ZrCoP in F-43m, #216, (1 0 0) surface plane, from the bulk band edges | ML-r2SCAN | ionization energy 4.2 eV
Bi₂Si₃O₉ in P6₃/m, #176, substitutional N on the O site (N_O) | ML-HSE06 (remark: further charges may be stable) | E(+/0) - E_VBM 0.7 eV
a-Al₀.₈₂Ta₀.₁₈O₁.₆₈ | ML-r2SCAN+rVV10 (remark: a learned potential made the glass) | dens. 4.5 g cm⁻³
RaSnO₃ in Pm-3m, #221 | ML-r2SCAN | static relative permittivity 19
Ag3Sn2Ge3P6 in I-43m, interstitial Fe | an ML model of the study of a defect (r2SCAN, against HSE06's band edges) (remark: further charges may be stable) | defect formation enthalpy at mid-gap EF under the growth conditions most favourable to the defect 2.7 eV
CaRu₂O₆ in Cmcm, #63 | ML-r2SCAN | static relative permittivity 48
orthorhombic SrZnO₂ (100) on a hexagonal MoTe₂ (0001) substrate | ML-r2SCAN+rVV10 with HSE06 band edges | valence band offset (SrZnO₂ relative to MoTe₂) 0.0 eV
Pr₂W₃Si₅ in P4/mnc, #128 | ML-r2SCAN | ΔHf -0.4 eV atom⁻¹